Estimates, from a fitted model

# ML-estimated band gap E_g [electron volts]; ML-estimated characteristic Debye temperature [kelvins]
Na0.25Ag0.75VSe2, 0.46, 210
CdSe0.27S0.73, 2.2, 210
Hf2Mn0.9Ca0.1O5, 4.2, 420
GaSb0.9Bi0.1, 0.44, 260
ScBi3TeO9, 2.8, 320
RbCd4Ga5Te12, 1.6, 160
Rb2TlBr5, 2.3, 110
SeO, 3.1, 190